Estimates, from a fitted model

At room temperature, Cs2SCl6 has an ML-estimated elastic constant c44 of 6.9 GPa.
At room temperature, Mg0.26Fe0.74O has an ML-estimated elastic constant c44 of 56 GPa.